These notes report only estimates from a machine-learned model of what the named methods would give, not calculations or measurements. Some random noise has been added.

With exchange and correlation described by estimated r²SCAN+rVV10, the work of separation (relaxed, with the impurity staying on whichever surface gives the lower energy) for a layer of Nb (110) on a substrate of MoO₂ (010) (tugarinovite structure) with carbon at 0.20 monolayer coverage sandwiched between them (remark: this method has passed no lab check, and failed one on pairs that react) is 3.0 J m-2.
Next is the V₃Pd/Si (110) interface with an interstitial copper atom (remark: an idealized interface), where estimated DFT (r2SCAN) puts the dopant segregation energy (positive if the dopant prefers the semiconductor interior to every interface site) at -2.1 eV.
Within estimated hybrid DFT (HSE06), the binding energy of the complex (positive means attraction) for neutral pair from neutral constituents for a substitutional W dopant adjacent to a substitutional Mo dopant in α-germanium comes to 1.57 eV.
Note on a Pt substitutional on Hf neighboring a Sb substitutional on O in zircon-type HfSiO₄: binding energy (positive if they attract) (between neutral defects) with estimated hybrid DFT (HSE06) is about 5.04 eV.
We report the estimated DFT (r2SCAN) segregation energy (negative when the best interface site is more stable than a site inside the semiconductor) for substitutional carbon at the plane of contact between La and SiGe (001) (remark: an idealized interface) as about -1.2 eV.
The estimated hybrid DFT (HSE06) value of the binding energy of the complex (positive if bound) for neutral defects for Cu on Zn's site next to interstitial N in ZnTe (F-43m) is 1.19 eV.
The estimated DFT (r2SCAN) result for the interfacial segregation energy (energy at the preferred interface site, taking the semiconductor interior as zero) of the N_Si substitutional defect at the interface of Si (001) with an overlayer of K (remark: an idealized interface) is about -2.0 eV.
For reference, the estimated DFT (r2SCAN) dopant segregation energy for an interstitial niobium atom at the a-Hf₀.₆Mg₀.₄O₁.₆/Si (001) interface (remark: an idealized interface; a learned potential made the glass) is 0.02 eV.
In this work, the binding energy (positive if they attract) (between neutral defects) for a pair made of ruthenium at an interstitial site and substitutional manganese (Ru_i–Mn_Si) in Si at the estimated hybrid DFT (HSE06) level is 1.8 eV.
System: Al₃Sc (111) on TiSi (001) (FeB structure) with a sheet density of 2.1e14 carbon atoms per cm² trapped beneath the film (remark: not checked against measurements); functional: estimated DFT (r2SCAN); relaxed work of adhesion: 2.3 J m-2.
We report the estimated r²SCAN+rVV10 interfacial work of separation for Au (111) on RuO₂ (110) (rutile structure) with 5.1 fluorine atoms per square nanometre between them (remark: this method has passed no lab check, and failed one on pairs that react) as 1.22 J m-2.
Q: What is the estimated r²SCAN+rVV10 relaxed work of adhesion for Pd (001) on YOF (0001) (rhombohedral oxyfluoride structure) with hydrogen at 1.07 monolayer coverage where the two meet (remark: this method failed a lab check: a work of adhesion's change between two substrates)? A: 0.44 J m-2.
Estimated hybrid DFT (HSE06) puts the binding energy (positive if they attract) (between neutral defects) for the complex formed by a substitutional Si dopant and a substitutional Li dopant (Si_Ge–Li_Ge) in germanium at 0.23 eV.
